{"formula": "Ba3YB9O18", "sg": "P63/m", "xc": "ML-r2SCAN", "non-SOC r2SCAN band gap [eV]": 6.0}
{"formula": "MgAg4Cu3", "sg": "R3", "xc": "ML-r2SCAN", "lowest Drude plasma frequency [eV]": 7.1}
{"formula": "BaTi2NiGeO7", "sg": "Ia-3", "xc": "ML-r²SCAN+U+rVV10 shifted to the HSE06 gap", "optical constant n at 589 nm": 2.4}
{"formula": "K3Ni4AgH6F18", "sg": "P-1", "case": "(02-1)-oriented surface", "xc": "ML-r²SCAN+U", "filled surface-state level above Ev [eV]": 0.19}
{"formula": "La(SH)S", "sg": "P21/m", "xc": "ML-r²SCAN+rVV10", "single-crystal elastic constant C66 [GPa]": 20}
{"formula": "C8H4F6N4Zn", "sg": "P64", "xc": "ML-r²SCAN+rVV10 shifted to the HSE06 gap", "direct absorption edge (α = 10 μm⁻¹) [eV]": 6.1}
{"formula": "MnZrSi", "sg": "Ima2", "xc": "ML-r2SCAN", "magnetic moment per atom [μB/atom]": 0.00}
{"formula": "BaV2OsH8", "sg": "P-1", "xc": "ML-r²SCAN + SOC", "linear spin-splitting coefficient for holes [eV Å]": 0.000}
{"formula": "Rb2IrBr6", "sg": "Fm-3m", "xc": "ML-r²SCAN+rVV10", "remark": "probably metallic, and in good metals electrons carry most of the heat", "amorphous limit of the lattice thermal conductivity [W m⁻¹ K⁻¹]": 0.27}
{"formula": "Ti2ZnSi3Ni5", "sg": "P63/mmc", "xc": "ML-r2SCAN", "lowest Drude plasma frequency [eV]": 2.1}
{"formula": "Ti3Ni10Ge4Pd3", "sg": "P1", "xc": "ML-r2SCAN", "imaginary part of the dielectric constant due to interband transitions at 0.5 eV": 61}
{"formula": "Ta5Mn6Zn", "sg": "Cmmm", "xc": "ML-r2SCAN", "single-crystal elastic constant C11 [GPa]": 396}
{"formula": "Y3Ag2Cu9", "sg": "Immm", "xc": "ML-r2SCAN", "lowest plasmon energy [eV]": 12}
{"formula": "Ba3Ag3Zn", "sg": "Cmcm", "xc": "ML-r2SCAN", "E-modulus [GPa]": 25}
{"formula": "Ir3Si(110)/NiSi(001) interface", "xc": "ML-r²SCAN+rVV10", "ΔΦ (Ir3Si relative to NiSi) [eV]": 0.5}
{"formula": "Cr2CuIrSe8", "sg": "Cmmm", "xc": "ML-r2SCAN", "B/G ratio": 2.2}